{"compound": "Ti2PdS4", "space_group": "P4/mmm", "method": "ML-DFT-r2SCAN", "solar absorptance of an opaque sample [%]": 55.2}